BN (F-43m), interstitial H by ML-DFT (r2SCAN) (remark: further charges may be stable) → charge-state transition level (1+/0) referenced to the VBM 3.71 eV
NaTaV2O6(V2O7) (P212121), neutral V vacancy, V-rich by ML-DFT (r2SCAN) → formation energy 11.11 eV
Cu–Zr–Si metallic glass (85 at.% Cu, 8 at.% Zr and 7 at.% Si) by ML-DFT (r2SCAN) (remark: a learned potential made the glass) → volumetric mass density 8.32 g cm⁻³
CaGa4Ag13Pd2 (P6mm) by ML-DFT (r2SCAN) → formation energy -0.13 eV/atom
LaSc3Zn9 (Cm) by ML-DFT (r2SCAN) → formation energy -0.36 eV/atom
Li₂SnGeSeS₄ (R3), Li monovacancy by ML-DD-RSH-CAM (remark: further charges may be stable) → charge-state transition level (0/1-) referenced to the VBM 1.26 eV
hafnium diselenide monolayer on a bismuth(0001) electrode by ML-r2SCAN+rVV10 with HSE06 band edges (remark: this method failed a lab check) → Schottky barrier to the conduction band 0.19 eV
CaPZn₄ (F4̄3m) by ML-DFT (r2SCAN) → formation energy -0.24 eV/atom
Ta₂Cu₂B (Cmcm) by ML-DFT (r2SCAN) → predicted energy band gap 0.00 eV
ZnTa2O6 (Pbcn) by ML-DFT (r2SCAN) (remark: without LO-TO splitting) → highest optical phonon frequency at Γ 904 cm⁻¹
YFe₂BC (Cmcm) by ML-DFT (r2SCAN) → Drude plasma frequency 2.35 eV
KNbTe2 (R3m) by ML-GW (G0W0 from r2SCAN) → predicted energy band gap 1.01 eV
Mg2VN3 (P-3m1) by ML-DFT (r2SCAN) → shear modulus 152 GPa
orthorhombic V₃B₄(112)/orthorhombic BaB₂Se₆(001) Schottky contact by ML-r2SCAN+rVV10 with HSE06 band edges (remark: this method failed a lab check) → Schottky barrier to the conduction band 1.30 eV
zinc telluride (P6₃mc), Ag atom occupying a Zn lattice site by an ML model of the study of a defect (r2SCAN, against HSE06's band edges, with one trapped carrier's self-interaction removed) (remark: further charges may be stable) → defect formation energy E_f (E_F at midgap, most favorable chemical potentials) -0.20 eV
zinc monoselenide (P6₃mc), neutral Zn monovacancy, Zn-rich by ML-DFT (r2SCAN) → formation energy 3.75 eV
ZnNiIrAs₂ (P4/nmm), (112) face by an ML model of the study of adsorption in HSE06+D4 (starting from r2SCAN+rVV10's structures) → adsorption energy ΔE_S calculated with HSE06+D4 -0.89 eV
junction between AlSb₀.₇₅P₀.₂₅ and In₀.₁₂₅Al₀.₇₅Ga₀.₁₂₅Sb on a (001) GaSb substrate by ML-HSE06+SOC (remark: this method failed a lab check) → conduction-band edge of the second layer above that of the first layer 0.35 eV
Pt₂B (Pnma) by ML-DFT (r2SCAN) → formation energy -0.22 eV/atom
Na₂LiCdCl₅ (Cmc2₁) by ML-r2SCAN+rVV10 → predicted energy band gap 4.26 eV
Sr₆ScCoO₁₀ (I4/mcm) by ML-r2SCAN+U and HSE06 → static ε_r 20.8
molybdenum(110)–C54-type titanium disilicide (001) interface by ML-r2SCAN+rVV10 (remark: this method failed a lab check) → work of separation W_sep 4.62 J/m2
BaEuZnS₃ (Cmcm) by ML-r2SCAN+rVV10 → shear modulus 27.2 GPa
Zn₂N₂S₃ (R3̄m), (101̄7) face by ML-r2SCAN+rVV10 → WF 5.28 eV
ZrMo₂/InGaP₂(001) metal-semiconductor junction by ML-DFT (r2SCAN) → interfacial energy -0.49 J/m2
GaInMoO6 (P42nm) by ML-DFT (r2SCAN) → bulk modulus B_0 201 GPa
BiGa₇Nb₈O₃₂ (Cm), interstitial Ga by ML-hybrid DFT (HSE06) (remark: further charges may be stable) → charge-state transition level (1+/0) referenced to the VBM 3.66 eV
cobalt aluminide (110)–ruthenium diboride (110) interface by ML-r2SCAN+rVV10 (remark: this method failed a lab check) → work of separation W_sep 4.02 J/m2
trigonal Ge₂As₂Te₅(0001)/cubic Mo₃Ge(111) by ML-r2SCAN+rVV10 (remark: this method failed a lab check) → work of separation W_sep 2.61 J/m2
Hf₅Ge₃/zinc oxide (0001) metal-semiconductor junction by ML-r2SCAN with HSE06 band edges (remark: this method failed a lab check) → Schottky barrier to the conduction band -0.78 eV
F6H7InN4 (P-1) by ML-r2SCAN+rVV10 → effective mass of electrons 1.88 m_e
CuZn(110)–aluminum fluoride (101̄0) interface by ML-r2SCAN+rVV10 with HSE06 band edges → Schottky barrier to the conduction band 2.45 eV